a-Sc0.6Zr0.4O1.46N0.16–4H-SiC interface
functional: ML-r2SCAN with hybrid band edges
remark: a learned potential made the glass; this method failed a lab check
conduction band offset of the insulator with respect to the semiconductor: 0.2 eV